| Formula | Symmetry | Functional | Effective mass of holes [m_0] |
|---|---|---|---|
| Hg2CdZnSe4 | P-42m, No. 111 | ML-DFT-r2SCAN | 0.62 |
| C19H24F2N2O9 | P1, No. 1 | ML-r2SCAN+rVV10 | 15.4 |
| BaGd2PdO5 | P4/mbm | ML-DFT-r2SCAN | 3.15 |
| BaMg5Sb4 | Ccce, No. 68 | ML-r2SCAN+rVV10 | 0.42 |
| Sr3Li4Al3H3F22 | P-1, No. 2 | ML-DFT-r2SCAN | 21.0 |
| MnInAg2F7 | P-1, No. 2 | ML-DFT-r2SCAN | 14.1 |
| Ra2NdTaO6 | Fm-3m, No. 225 | ML-DFT-r2SCAN | 2.41 |
| K2ZnP4O12 | Cc, No. 9 | ML-DFT-r2SCAN | 10.1 |
| Ba2SiPo2Se2 | P21/m, No. 11 | ML-r2SCAN+rVV10 | 0.44 |
| RbHBrCl | Pm | ML-r2SCAN+rVV10 | 2.66 |
| Ba2SiO2Se2 | P21/m | ML-DFT-r2SCAN | 1.15 |
| C12H12Cl2N2Zn | P21/m, No. 11 | ML-r2SCAN+rVV10 | 5.4 |
| O8H24FeGe4F2S10 | I-4 | ML-r2SCAN+rVV10 | 22.1 |
| BaCu2TiS4 | I222, No. 23 | ML-DFT-r2SCAN | 0.60 |
| NaHgF3 | P213, No. 198 | ML-DFT-r2SCAN | 5.3 |
| Os5F8N2S2 | Pnma, No. 62 | ML-r2SCAN+rVV10 | 2.72 |
| Cs2KAg3Sb2 | Ama2 | ML-r2SCAN+rVV10 | 1.37 |
| Al(GaH3)2I3 | C2/m, No. 12 | ML-r2SCAN+rVV10 | 1.17 |
| Sr2NpTiO6 | Fm-3m, No. 225 | ML-DFT-r2SCAN | 4.8 |
| Ag2B2Te2SeS | P-1, No. 2 | ML-r2SCAN+rVV10 | 0.63 |
| Cs3Sn2Br5Cl2 | I4/mmm, No. 139 | ML-r2SCAN+rVV10 | 0.167 |
| Pb3Mn5Bi2O16 | R3 | ML-r2SCAN+U | 1.31 |
| Li4Ir3CrO8 | R-3m, No. 166 | ML-DFT-r2SCAN | 2.69 |
| C11H15N3O4S | P-1, No. 2 | ML-r2SCAN+rVV10 | 10.1 |